Surrogate-model predictions

Task: estimate the ML-predicted HSE06 result for a complex of a N_O substitution and sulfur at an oxygen site in monoclinic ZrO2.
Answer: reaction energy gain for N_O(+3) + S_O(+4) → N_O–S_O(+7) 0.53 eV

Q: What does ML-predicted HSE06 give for a nearest-neighbor pair of an extra, interstitial carbon atom and substitutional tellurium on the oxygen sublattice in ferroelectric orthorhombic HfO2 (remark: shallow levels aren't counted)?
A: The thermodynamic charge transition level (+8/+6) from the valence band is 0.52 eV.

Task: estimate the ML-predicted HSE06 result for the Ag_Al-Si_Al pair in α-Al2O3.
Answer: binding energy (positive if they attract) (Ag_Al(-2) + Si_Al(-1) → Ag_Al–Si_Al(-3)) -0.05 eV

Task: estimate the ML-estimated HSE06 result for N_C–V_C pair, q = -3 in SiC in P63mc (4H).
Answer: migration barrier 3.99 eV

Q: What does surrogate HSE06 give for Cd on Si's site next to Ge on Si's site in alpha-quartz SiO2 in P3221 (remark: shallow levels aren't counted)?
A: The ε(-1/-2) referenced to the valence band edge is 2.95 eV.

Task: estimate the ML-HSE06 result for the nearest-neighbour configuration of a single Mn interstitial and one O atom in an interstitial position in crystalline InGaZnO4, with Ga and Zn ordered in rows (remark: shallow levels aren't counted).
Answer: charge transition level (+3/+2) below the conduction band minimum 2.1 eV

Q: What does estimated r2SCAN give for migration of interstitial Sb in SnO2 in P42/mnm (rutile, charge -1)?
A: The migration enthalpy is 0.75 eV.

Task: estimate the estimated HSE06 result for Zn on W's site next to a vacancy of Se in bulk 2H-WSe2 (remark: shallow levels aren't counted).
Answer: -2/-3 transition level relative to the CBM (downward) 0.07 eV

Task: estimate the ML-predicted r2SCAN result for mobile interstitial W in the 0 charge state in silicon.
Answer: migration enthalpy 1.97 eV

Task: estimate the ML-predicted HSE06 result for the Se-on-O substitution and a single Li interstitial side by side in wurtzite ZnO.
Answer: binding energy of the complex formed via Se_O(0) + Li_i(+1) → Se_O–Li_i(+1) 0.16 eV

Q: What does ML-predicted HSE06 give for a P atom occupying an Al site paired with Zr on the Al site in wurtzite AlN in P63mc (remark: shallow levels aren't counted)?
A: The -1/-2 level, VBM-referenced is 5.07 eV.

Task: estimate the ML-predicted HSE06 result for Re on Hf's site next to a vacancy of Hf in HfZrO4 in Pc (an ordered alloy) (remark: shallow levels aren't counted).
Answer: energy of the -3/-4 transition below the conduction band bottom 1.22 eV

Task: estimate the surrogate HSE06 result for the 1NN complex of the F interstitial with the Y_Ga substitutional defect in wurtzite GaN in P63mc.
Answer: binding energy associated with Y_Ga(0) + F_i(+1) → Y_Ga–F_i(+1) 0.55 eV

Q: What does estimated DFT-HSE06 give for the vanadium interstitial paired with a Zr-for-Ga substitution in monoclinic Ga2O3?
A: The pairing energy (energy cost of separating the pair) for Zr_Ga^+1 + vanadium_i^+3 → (Zr_Ga–vanadium_i)^+4 is -1.1 eV.

Q: What does ML-estimated r2SCAN give for migration of the vanadium interstitial in tetragonal TiO₂ (titanium dioxide) in I4₁/amd, no. 141 (anatase, q = +3)?
A: The migration barrier is 1.15 eV.

Q: What does estimated HSE06 give for Y substituting for Ge directly beside a single Mg atom replacing Ge in α-quartz GeO2 in P3121 (remark: shallow levels aren't counted)?
A: The transition level below conduction band (-1/-2) is 1.64 eV.

Task: estimate the ML-estimated r2SCAN result for Hf_Ge–V_Ge pair carrying total charge -2 in germanium.
Answer: migration enthalpy 1.66 eV

Q: What does ML-estimated HSE06 give for As on C's site next to interstitial Ni in diamond (C)?
A: The complex binding energy, As_C(0) + Ni_i(-1) → As_C–Ni_i(-1) is 2.64 eV.

Q: What does estimated HSE06 give for La substituting for In adjacent to N occupying one P site in zinc-blende InP?
A: The binding energy for all-neutral constituents is 0.47 eV.

Task: estimate the estimated HSE06 result for the In-on-Ge substitution immediately neighbouring a vacancy on the Si sublattice in zinc-blende SiGe in F-43m (an ordered alloy).
Answer: binding energy at E_F = mid-gap 0.88 eV

Task: estimate the ML-predicted HSE06 result for La on Si's site next to interstitial K in zircon-type HfSiO4 (remark: shallow levels aren't counted).
Answer: +2/+1 level relative to the VBM 0.77 eV

Q: What does ML-HSE06 give for a nearest-neighbor pair of Si at a Sc site and Ca in place of one Sc atom in cubic Sc2O3 in Ia-3?
A: The energy lowering upon pairing, Ca_Sc(-1) + Si_Sc(+1) → Ca_Sc–Si_Sc(0) is 0.53 eV.